Rough figures, taken from calculations and perturbed at random

We ran approximate HSE06 on N on Te's site next to a vacancy of Zn in ZnTe (F-43m) (remark: N_Te–v_Zn can rearrange into a lower defect) and found that its transition level above valence band (-1/-2) is 0.22 eV. We ran approximate HSE06 on the Zn_Al-C_O complex in α-aluminum(III) oxide (remark: C_O–Zn_Al(-2) is lower with its parts further apart; C_O–Zn_Al(-3) has rearranged away from the named sites) and found that its transition level above valence band (-2/-3) is 5.55 eV. We ran approximate HSE06 on the N_O-Mg_Hf complex in orthorhombic hafnium(IV) oxide (HfO2) (Pca2_1) and found that its transition level above valence band (+3/+2) is 1.37 eV. We ran approximate HSE06 on C on O's site next to Li on Ga's site in β-Ga2O3 (C2/m) (remark: C_O–Li_Ga(-1) has rearranged away from the named sites) and found that its transition level above valence band (+2/-1) is 3.64 eV. When the Sr_La-Mg_Al complex in rhombohedral perovskite lanthanum aluminium oxide is calculated with approximate HSE06 (remark: the host may rearrange around Mg_Al–Sr_La(+1)), the transition level above valence band (+1/0) is 0.3 eV. We ran approximate HSE06 on the Si_La-N_O complex in hexagonal lanthanum sesquioxide and found that its transition level above valence band (+3/+2) is 1.94 eV. We ran approximate HSE06 on In on Zn's site next to a vacancy of O in wurtzite ZnO (P63mc) and found that its transition level above valence band (+3/+1) is 1.2 eV. We ran approximate HSE06 on the v_P-N_P complex in zinc-blende indium monophosphide and found that its transition level above valence band (+1/-1) is 0.59 eV. We ran approximate HSE06 on the Sn_Si-P_Si complex in α-quartz silicon(IV) oxide (P3_221) and found that its transition level above valence band (+1/0) is 4.95 eV. We ran approximate HSE06 on the v_N-Mg_Si complex in beta-trisilicon tetranitride (P6_3/m) and found that its transition level above valence band (-1/-2) is 4.42 eV. When Hf on Al's site next to interstitial N in wurtzite AlN (P63mc) is calculated with approximate HSE06, the transition level above valence band (+1/0) is 2.38 eV. We ran approximate HSE06 on S on C's site next to S on C's site in C (Fd-3m) and found that its transition level above valence band (0/-1) is 3.85 eV. When the v_Y-v_O complex in cubic yttrium sesquioxide (Ia-3) is calculated with approximate HSE06, the transition level above valence band (-2/-3) is 5.63 eV. When the N_O-La_Hf complex in tetragonal hafnium(IV) silicate (HfSiO4) (I4_1/amd) is calculated with approximate HSE06 (remark: La_Hf–N_O(+4) may not be converged; the host may rearrange around La_Hf–N_O(+3); the host may rearrange around La_Hf–N_O(+4)), the transition level above valence band (+4/+3) is 1.55 eV. When Sr on Hf's site next to W on Hf's site in HfZrO4 (Pc) (an ordered alloy) is calculated with approximate HSE06 (remark: some electrons of Sr_Hf–W_Hf(-5) may be the host's own; Sr_Hf–W_Hf(-5) may not be converged; some electrons of Sr_Hf–W_Hf(-6) may be the host's own; Sr_Hf–W_Hf(-6) may not be converged), the transition level above valence band (-5/-6) is 5.76 eV. When the Mg_B-C_N complex in hexagonal boron nitride is calculated with approximate HSE06, the transition level above valence band (+1/0) is 0.73 eV. We ran approximate HSE06 on v_Ga in ZB gallium monoarsenide (remark: v_Ga can rearrange into a lower defect) and found that its transition level above valence band (0/-1) is 0.59 eV. We ran approximate HSE06 on Y_Zr in monoclinic zirconium(IV) oxide and found that its transition level above valence band (0/-1) is 0.69 eV. We ran approximate HSE06 on the S_C-P_C complex in 4H-carborundum (remark: at or just beyond a band edge in HSE06) and found that its transition level above valence band (0/-1) is 2.71 eV. When the Y_Ca-Na_Ca complex in cubic calcium difluoride (CaF2) (Fm-3m) is calculated with approximate HSE06, the transition level above valence band (+1/0) is 1.03 eV. We ran approximate HSE06 on the Sn_In-N_O complex in bixbyite diindium trioxide (remark: N_O–Sn_In(+5) has rearranged away from the named sites; the host may rearrange around N_O–Sn_In(+5); N_O–Sn_In(+5) may not be converged; the host may rearrange around N_O–Sn_In(+3)) and found that its transition level above valence band (+5/+3) is 0.6 eV. We ran approximate HSE06 on a vacancy of O next to interstitial H in Si2N2O (Cmc21) (remark: the host may rearrange around v_O–H_i(-3); at or just beyond a band edge in HSE06) and found that its transition level above valence band (-2/-3) is 7.06 eV. When the As_Te-Ag_Cd complex in zinc-blende cadmium(II) telluride is calculated with approximate HSE06 (remark: the host may rearrange around Ag_Cd–As_Te(0)), the transition level above valence band (+2/0) is 0.31 eV. We ran approximate HSE06 on the In_Sn-Al_Sn complex in rutile tin(IV) oxide (P4_2/mnm) (remark: the host may rearrange around Al_Sn–In_Sn(+1)) and found that its transition level above valence band (+1/0) is 1.32 eV. We ran approximate HSE06 on the Ga_Sn-Ga_Sn complex in α-tin(II) oxide (P4/nmm) and found that its transition level above valence band (+2/0) is 0.4 eV. When Ga on Mg's site next to Li on Mg's site in MgO (Fm-3m) is calculated with approximate HSE06, the transition level above valence band (+1/0) is -0.19 eV. When the Si_Sc-F_O complex in C-type scandium sesquioxide is calculated with approximate HSE06, the transition level above valence band (0/-2) is 5.48 eV. We ran approximate HSE06 on Li_Ga in wurtzite gallium mononitride (P6_3mc) and found that its transition level above valence band (+1/0) is 0.35 eV. We ran approximate HSE06 on the Bi_Si-Au_Si complex in diamond cubic elemental silicon (remark: at or just beyond a band edge in HSE06) and found that its transition level above valence band (+2/+1) is -0.35 eV. We ran approximate HSE06 on the H_i-Al_Zn complex in monoclinic indium gallium zinc oxide (InGaZnO4) (P2/m) (an ordered alloy) (remark: at or just beyond a band edge in HSE06) and found that its transition level above valence band (+2/0) is 2.65 eV. When v_Ge in rutile germanium(IV) oxide is calculated with approximate HSE06 (remark: v_Ge(0) can rearrange into a lower defect; the host may rearrange around v_Ge(0); the host may rearrange around v_Ge(-1); v_Ge can rearrange into a lower defect), the transition level above valence band (0/-1) is 1.8 eV. When the v_Zr-P_Si complex in zircon-type ZrSiO4 is calculated with approximate HSE06 (remark: P_Si–v_Zr can rearrange into a lower defect), the transition level above valence band (-1/-3) is 1.66 eV.